These notes report only estimates from a machine-learned model of what the named methods would give, not calculations or measurements. Some random noise has been added.

Entry for interstitial C next to interstitial O in cubic BAs (F-43m): ML-DFT-HSE06 pair binding energy for neutral defects (> 0 is attractive) = about 1.67 eV.
When the $\mathrm{Be_{Mo}}$-$\mathrm{Mn_{i}}$ associate in molybdenite (MoS$_2$) (P6$_3$/mmc) is treated with ML-DFT-HSE06, the E$_{bind}$ for neutral defects (energy released on pairing) is 3.5 eV.
At the ML-DFT-HSE06 level, the neutral-state binding energy for a single Co atom replacing Mo immediately neighbouring a single Fe adatom in 1L-MoSe2 is about 2.94 eV.
The ML-DFT-HSE06 functional places the binding energy (positive if they attract) (between neutral defects) for a complex of an interstitial Ta atom and an interstitial W atom (Ta(i)–W(i)) in ordered Hf0.5Zr0.5O2 (Pc, no. 7, ordered alloy) at 0.42 eV.
ML-DFT-HSE06 | the B-Li pair (B_Ga–Li_i) in CuAu-I ordered GaInAs2 (P-4m2, no. 115, compositionally ordered alloy) | E_b (positive = bound) for neutral pair from neutral constituents | 0.26 eV
Our ML-DFT-HSE06 estimate of the E_bind (neutral defects, > 0 is attractive) for the As_O-Br_O complex in anatase (TiO2) is 2.65 eV.
In the ML-DFT-HSE06 description of the Sb–C complex (Sb_{O}–C_{Si}) in zircon-type hafnium silicate, the binding energy (positive if they attract) (between neutral defects) is 2.2 eV.
The ML-DFT-HSE06 functional places the binding energy E_b for neutral pair from neutral constituents (energy cost of separating the pair) for the Be_Ga–Ca_Ga pair in zinc-blende gallium(III) antimonide (F-43m, no. 216) at 0.70 eV.
